# Values estimated by a neural network for possibly hypothetical materials (not calculations)

Task: estimate the ML-HSE06 + SOC result for In0.6875Ga0.3125As/In0.5Al0.5As on GaAs(110) (remark: this method failed a lab check).
Answer: CBO (second layer − the first layer) 0.50 eV

Q: What does ML-HSE06 + SOC give for Si1−xGex (x = 0.34375)/Si1−xGex (x = 0.75) (substrate: GaAs(110)) (remark: this method failed a lab check)?
A: The CBO (second layer − the first layer) is 0.23 eV.

Task: estimate the ML-HSE06 + SOC result for InAs1−xSbx (x = 0.0625)/In0.6875Al0.3125As0.875Sb0.125 (substrate: InP(001)) (remark: this method failed a lab check).
Answer: CBO (second layer − the first layer) 0.43 eV

Task: estimate the ML-HSE06 + SOC result for AlAs1−xPx (x = 0.8125)/In0.25Al0.1875Ga0.5625As (substrate: In0.3125Ga0.6875As(001)) (remark: this method failed a lab check).
Answer: CBO (second layer − the first layer) 0.12 eV

Task: estimate the ML-HSE06 + SOC result for In0.6875Al0.125Ga0.1875As0.5Sb0.5/Zn0.5625Cd0.3125Mg0.125S0.3125Se0.4375Te0.25 (substrate: In0.875Al0.125As(001)) (remark: this method failed a lab check).
Answer: CBO (second layer − the first layer) 0.21 eV

Q: What does ML-HSE06 + SOC give for In0.75Al0.1875Ga0.0625P/HgxZn1−xSe (x = 0.5) (substrate: InP(110)) (remark: this method failed a lab check)?
A: The CBO (second layer − the first layer) is -0.76 eV.

Q: What does ML-HSE06 + SOC give for InAs0.3125P0.6875/In0.875Ga0.125As0.3125P0.6875 on InP(001) (remark: this method failed a lab check)?
A: The CBO (second layer − the first layer) is 0.01 eV.

Q: What does ML-HSE06 + SOC give for Al0.8125Ga0.1875As0.625Sb0.375/InxAl1−xSb (x = 0.25) (substrate: Al0.0625Ga0.9375Sb(001)) (remark: this method failed a lab check)?
A: The CBO (second layer − the first layer) is 0.42 eV.

Task: estimate the ML-HSE06 + SOC result for GaAs1−xSbx (x = 0.25)/AlxGa1−xAs (x = 0.5) (substrate: AlAs0.6875P0.3125(001)) (remark: this method failed a lab check).
Answer: CBO (second layer − the first layer) 0.22 eV

Q: What does ML-HSE06 + SOC give for gallium antimonide/Hg0.375Mg0.625S0.4375Te0.5625 (substrate: GaSb(001)) (remark: this method failed a lab check)?
A: The CBO (second layer − the first layer) is -0.23 eV.

Q: What does ML-HSE06 + SOC give for Al0.1875Ga0.8125As0.75P0.25/GaAs0.0625P0.9375 on AlP0.875Sb0.125(110) (remark: this method failed a lab check)?
A: The CBO (second layer − the first layer) is -0.04 eV.

Task: estimate the ML-HSE06 + SOC result for gallium antimonide/AlAs1−xSbx (x = 0.75) (substrate: InAs(001)) (remark: this method failed a lab check).
Answer: CBO (second layer − the first layer) 0.25 eV

Task: estimate the ML-HSE06 + SOC result for In0.25Al0.1875Ga0.5625As0.1875P0.8125/AlAs on GaP(001) (remark: this method failed a lab check).
Answer: CBO (second layer − the first layer) -0.35 eV

Q: What does ML-HSE06 + SOC give for InxGa1−xAs (x = 0.4375)/InxGa1−xSb (x = 0.0625) (substrate: In0.375Al0.625As(001)) (remark: this method failed a lab check)?
A: The CBO (second layer − the first layer) is 0.72 eV.

Q: What does ML-HSE06 + SOC give for gallium phosphide/Al0.625Ga0.375As0.3125Sb0.6875 (substrate: GaSb(001)) (remark: this method failed a lab check)?
A: The CBO (second layer − the first layer) is 0.92 eV.

Task: estimate the ML-HSE06 + SOC result for MgS1−xSex (x = 0.8125)/GaAs1−xSbx (x = 0.0625) (substrate: GaSb(001)) (remark: this method failed a lab check).
Answer: CBO (second layer − the first layer) -1.05 eV